formula  symmetry  system  method  remark  result
B$_3$AlSb$_4$  No. 215  antimony interstitial ($\mathrm{Sb_{i}}$)  ML-hybrid DFT (HSE06)  further charges may be stable  transition level above valence band (0/-1) 0.64 eV
GaTa$_4$Cu$_3$  No. 51  -  ML-DFT (r2SCAN)  -  plasma frequency 4.00 eV